Estimates from a network trained on simulations for real and hypothetical materials (not simulated directly)

Formula & Method & Remark & Valence offset (film less substrate) [eV] \\
\hline
I222 Ag2CaSnS4(001) on top of F-43m SiGe(110) & ML-r2SCAN+rVV10 with HSE06 band edges & - & -0.14 \\
P21 Te2O5(001) on Pnma Sb2S3(100) & ML-r2SCAN+rVV10 with HSE06 band edges & - & -2.37 \\
P2_12_12_1 Ag2SiO3(001) on top of P6_3/mmc WSe2(0001) & ML-r2SCAN+rVV10 with HSE06 band edges & - & -0.52 \\
Pnma GdScO3(110) on top of R-3m RbHoS2(0001) & ML-r2SCAN+rVV10 with HSE06 band edges & 4f levels left out & -2.75 \\
R-3m NaScO2(10-14) on top of P4mm BaTiO3(100), lattice match 2 & ML-r2SCAN+rVV10 with HSE06 band edges & - & -0.17 \\
Fd-3m C(100) on top of F-43m CdTe(110) & ML-r2SCAN+rVV10 with HSE06 band edges & - & -0.27 \\
I4/mmm Ba2ZrO4(110) on top of P-3m1 SrMg2Sb2(01-11), lattice match 2 & ML-r2SCAN+rVV10 with HSE06 band edges & - & -3.15 \\
Pnma GdScO3(100) on top of F-43m InP(111)B & ML-r2SCAN+rVV10 with HSE06 band edges & 4f levels left out & -2.47 \\
Fm-3m K2Pt(110) on Pnma Cs2S(001) & ML-r2SCAN+rVV10 with HSE06 band edges & - & 0.39 \\
F-43m ScPtSb(110) on top of Pnma BaCeO3(001) & ML-r2SCAN+rVV10 with HSE06 band edges & - & 3.35 \\
P63/mmc Zr2N2S(0001) on Fm-3m CaSe(100) & ML-r2SCAN+rVV10 with HSE06 band edges & - & -0.13 \\
I41/amd TiO2(101) on P63/mmc WS2(0001) & ML-r2SCAN+rVV10 with HSE06 band edges & - & -2.97 \\
I222 Ag2BaSnSe4(001) on top of P4_2/mnm FeF2(101), lattice match 2 & ML-r2SCAN+rVV10 with HSE06 band edges & - & 1.22 \\
Cmcm InI(010) on top of P-3m1 Ac2O3(0001) & ML-r2SCAN+rVV10 with HSE06 band edges & - & 1.88 \\
P-4m2 AlGaAs2(112) [zincblende (110)] on top of Pbcn CaNb2O6(100) & ML-r2SCAN+rVV10 with HSE06 band edges & - & 1.84 \\
I-42d AgAlTe2(101) on F-43m ZnSe(110) & ML-r2SCAN+rVV10 with HSE06 band edges & - & 0.66 \\
R-3c IrF3(01-12) on top of 4H SiC(11-20) & ML-r2SCAN+rVV10 with HSE06 band edges & - & 0.54 \\
Fm-3m SrF2(111) on top of P6_3/mmc YCuO2(10-10) & ML-r2SCAN+rVV10 with HSE06 band edges & - & -4.42 \\
R-3m Ba2PCl(01-12) on top of Pn-3m SiC2N4(111), lattice match 3 & ML-r2SCAN+rVV10 with HSE06 band edges & - & 2.73 \\
P21/c NdS2(100) on Fm-3m SrTe(100) & ML-r2SCAN+rVV10 with HSE06 band edges & 4f levels left out & -0.60 \\
Fd-3m La2Zr2O7(110) on top of P6_3mc ZnO(11-20), lattice match 2 & ML-r2SCAN+rVV10 with HSE06 band edges & - & -0.28 \\
F-43m InAs(110) on top of P2_1/c La2Si2O7(001) & ML-r2SCAN+rVV10 with HSE06 band edges & - & 3.11 \\
Pm-3m CsCl(110) on top of R-3m Sr3V2O8(01-12), lattice match 2 & ML-r2SCAN+rVV10 with HSE06 band edges & - & -0.03 \\
P2_1/c La2Si2O7(011) on top of R-3m RbPrSe2(10-14), lattice match 3 & ML-r2SCAN+rVV10 with HSE06 band edges & 4f levels left out & -2.18 \\